These calculated values have been blurred a little, so none is exact

- 4H-SiC (P6_3mc, #186), nitrogen-oxygen pair (N_{i}–O_{C}): approximate hybrid DFT (HSE06) (remark: O_C–N_i(+1) can rearrange into a lower defect; O_C–N_i(0) can rearrange into a lower defect; O_C–N_i can rearrange into a lower defect) (+/0) thermodynamic transition level below the conduction band edge 0.77 eV
- wurtzite GaN (P63mc), B on Ga's site next to Fe on Ga's site: approximate hybrid DFT (HSE06) (+/0) thermodynamic transition level below the conduction band edge 2.91 eV
- beta-Ga2O3 (C2/m, #12), hydrogen-vacancy pair (H_{i}–V_{Ga}): approximate hybrid DFT (HSE06) (remark: v_Ga–H_i(+2) can rearrange into a lower defect; the host may rearrange around v_Ga–H_i(+2); the host may rearrange around v_Ga–H_i(+1); v_Ga–H_i can rearrange into a lower defect) (2+/+) thermodynamic transition level below the conduction band edge 2.97 eV
- monoclinic HfO2, oxygen-hydrogen pair (O_{i}–H_{i}): approximate hybrid DFT (HSE06) (−/3−) thermodynamic transition level below the conduction band edge 1.07 eV